compound	symmetry	method	result
AgPt6Mn2	C2/m	ML-r²SCAN	states at Fermi level with spin-orbit coupling 0.646 per eV per atom
CaZr(AsO4)2	Cc	ML-r²SCAN	gap slope with pressure 24 meV/GPa
rhombohedral GaEuBH8	R3	ML-r²SCAN	highest polar longitudinal frequency 2281 cm-1
YFeSi	Pnma	ML-r²SCAN	vibrational free energy (298 K) -7 meV/atom
rhombohedral CoScFe2O6	R-3	ML-r2SCAN+U shifted to the HSE06 gap	Abbe number 12.4
tetragonal Co3HfZr4	P4/mmm	ML-r²SCAN	interband ε2 (0.5 eV) 61
trigonal Bi2CaSe6	P-31m	ML-r²SCAN	zero point energy 21.6 meV/atom
triclinic C12H16I3CaCrO15	P1	ML-r2SCAN+U+rVV10	log moment slope with log volume 0.02